| compound | symmetry | case | theory | remark | result |
|---|---|---|---|---|---|
| Ba2PdIn7 | P-4m2 | - | ML-r2SCAN | - | unscreened plasma frequency 4.10 eV |
| Pmc21 InGaN2(100) [wurtzite (11-20)] on Pm-3m BaSnO3(100) | - | - | ML-r²SCAN+rVV10 with HSE06 band edges | - | VBO (film − the substrate) 1.68 eV |
| I4/mmm SrGa4(101) on Fm-3m Cs2ZrCl6(110), fit 2 | - | - | ML-r²SCAN+rVV10 with HSE06 band edges | this method failed a lab check | φ$_{Bn}$ 0.48 eV |
| Ra$_3$Al$_2$O$_5$F$_2$ | I4/mmm, no. 139 | - | ML-HSE06 | - | predicted E$_g$ 4.33 eV |
| cubic CaS(100)/hexagonal MoTe$_2$(0001) heterostructure | - | - | ML-r²SCAN+rVV10 with HSE06 band edges | - | VBO (film − the substrate) -0.39 eV |
| Si$_3$N$_4$ (silicon nitride) | Fd$\bar{3}$m, no. 227 | S dopant on a N site | ML-HSE06 | further charges may be stable | (0/+) donor level above the valence band 4.47 eV |
| ScGa$_3$H$_{14}$C$_{19}$(212) | P4/nbm, no. 125 | from the bulk band edges | ML-HSE06 | - | VBM depth below vacuum 5.66 eV |
| amorphous 73.2SiO$_2$–22La$_2$O$_3$–4.9ZrO$_2$ (mol%) | - | - | ML-r2SCAN | a learned potential made the glass | predicted band gap including tail states 4.50 eV |
| Rh(001) on RuB2(210) (ruthenium diboride structure) | - | - | ML-r²SCAN+rVV10 | this method failed a lab check | W$_{sep}$ 4.48 J/m² |
| Ca$_3$V on top of amorphous HfO$_2$, with 2 O/nm² at the interface | - | - | ML-r2SCAN | a learned potential made the glass | work per unit area to separate the interface without relaxation 3.17 J/m² |
| Na$_3$GaSb$_3$H$_7$Cl$_{26}$ | R$\bar{3}$, no. 148 | - | ML-r²SCAN+rVV10 | - | B$_0$ 12.1 GPa |
| amorphous SiO2/HfO2 with an oxide layer of 50% Li and 50% Sr | - | - | ML-r2SCAN | a learned potential made the glass; this method failed a lab check; the HfO2 is largely crystalline | shift in threshold voltage -1.048 V |